Surrogate-model predictions

InP, interstitial Mn, q = +3, zinc-blende by ML-estimated r2SCAN -> rate-limiting migration barrier 1.17 eV
wurtzite AlN (P63mc), Si_N-V_Al complex by ML-predicted HSE06 (remark: shallow levels aren't counted) -> position of the -1/-2 level above the VBM 3.6 eV
zinc-blende ZnSe, Li_i interstitial beside a Be_i interstitial by ML-estimated HSE06 -> binding energy for E_F pinned at the conduction band's bottom 0.31 eV
4H-SiC, nearest-neighbour pair of the N interstitial and Cl on the C sublattice by ML-predicted HSE06 -> fixed-charge binding energy (q = +2) 2 eV